According to ML-r2SCAN, Mo₃Bi(20-1) (C2/m) has a γ_surf of 0.35 J m⁻².
At the ML-r2SCAN with HSE06 band edges level, the ZrRuSi/diamond(001) metal-semiconductor junction (remark: this method failed a lab check) shows an n-type Schottky barrier of 4.06 eV.